compound	symmetry	method	result
CeB4O6(OH)2Br	Cc	ML-r2SCAN+U	Young's modulus 120 GPa
Tl4Ru2OBr10	I4/mmm	ML-r2SCAN+rVV10 shifted to the HSE06 gap	onset of direct absorption at 1 per μm 1.51 eV